Estimates, from a fitted model

ML-estimated C_12 [GPa]
SrMg$_{0.1}$Nb$_{0.9}$O$_{3}$ = 100
TiC0.728Si0.182 = 100
NiSiS3 = 39
AlEuMn = 16
GdN$_{0.25}$P$_{0.75}$ = 42
Cr0.2V0.8 = 130
Mo$_{0.66}$Co$_{0.34}$ = 210
ErSc3S6 = 43